Output of a DFT surrogate for known or invented materials:

[ML-r2SCAN] CaCoBN (P-6m2, no. 187), point defect V_N^{×}, N-rich: formation energy E_f = 3.07 eV
[ML-r2SCAN] Ir2OsTe6 (Pnma), neutral Ir vacancy, Ir-rich: formation energy E_f = 1.52 eV
[ML-r2SCAN] TaTi4In3Cu4O20 (P21, no. 4), point defect V_Cu^{×}, Cu-rich: formation energy E_f = 3.11 eV
[ML-r²SCAN+rVV10] ordered Mg0.75Zn0.25Se (P-43m, no. 215), point defect V_Se^{×}, Se-rich: formation energy E_f = 4.36 eV
[ML-r2SCAN] Er3Co14Ge15 (I-42m, no. 121), point defect V_Ge^{×}, Ge-rich: formation energy E_f = 0.97 eV
[ML-r2SCAN] Na6Zn3SiSn2S12 (P1, no. 1), point defect V_S^{×}, S-rich: formation energy E_f = 1.54 eV
[ML-r²SCAN+rVV10] Mg2Gd2GeO7 (P21, no. 4), point defect V_O^{×}, O-rich: formation energy E_f = 4.39 eV
[ML-r2SCAN] Nb9Al8B12 (P-3m1, no. 164), point defect V_Al^{×}, Al-rich: formation energy E_f = 0.44 eV
[ML-r²SCAN+U] TlTiVO5 (Pna21, no. 33), point defect v_Tl^{×}, Tl-rich: formation energy E_f = 2.81 eV
[ML-r2SCAN] VCrAlC (P-3m1, no. 164), point defect v_C^{×}, C-rich: formation energy E_f = 1.56 eV
[ML-r²SCAN+rVV10] AuBi3 (Pm-3m, no. 221), point defect V_Au^{×}, Au-rich: formation energy E_f = 0.30 eV
[ML-r2SCAN] Sc2Mg3Ge2 (Cmmm), neutral Ge vacancy, Ge-rich: formation energy E_f = 2.33 eV
[ML-r2SCAN] LaYO3 (Pnma), neutral Y vacancy, Y-rich: formation energy E_f = 13.54 eV
[ML-r2SCAN] In2SiTe (I-42d, no. 122), point defect V_Si^{×}, Si-rich: formation energy E_f = 1.72 eV
[ML-r2SCAN] Ba2TaNbO5N (P4/nmm, no. 129), point defect V_Ba^{×}, Ba-rich: formation energy E_f = 2.80 eV
[ML-r²SCAN+U] ScRhF6 (R-3, no. 148), point defect V_Rh^{×}, Rh-rich: formation energy E_f = 7.28 eV